Estimates, from a fitted model

Columns: ML-estimated E_g [eV]; ML-estimated thermal conductivity k [W/m·K]
Na₂Sn₂Se₅: 1.99, 0.83
Cs₂Si₂Hg₃S₈: 2.95, 0.472
NdScSe₃: 1.24, 1.24
AlCuSiSe₄: 2.75, 1.92
YAgS₂: 2.59, 1.17
Ba₂LaGaTe₅: 1.15, 0.59
Rb2AgAsS4: 2.16, 0.62
AgCdAsS₂.₇₆Se₀.₂₄: 2.04, 0.419
Rb₀.₅GePb₁.₅₇₅Hg₀.₁₇₅S₄: 2.05, 0.487
LiGeB₆ (#64): 2.24, 18.7
MgCr2Se4: 1.41, 3.29
Cs2SnI5.81Br0.19: 1.29, 0.393
Y2OsN2O10: 2.36, 1.89
Ba₂La₀.₆Y₀.₄InSe₅: 2.29, 0.60
NaO₅PTe (#14): 4.41, 1.79
AgRb(PSe₄)₂: 2.03, 0.63
CoO0.9F0.1: 3.02, 6.8
SrW₀.₈₅Mo₀.₁₅O₄: 4.47, 2.78
Cu₂SnVS₄ (#7): 1.22, 1.93
TeRh₂O₄: 1.27, 5.9
Ga₄Si₀.₂Sn₀.₈Se₇: 2.50, 0.89
Gd₁.₇Ho₀.₃FeCoO₆: 1.66, 3.12
K₁.₉₆Na₀.₀₄TiHF₇: 5.62, 1.28
Na₄EuAg₂I₄Br₄: 2.64, 0.394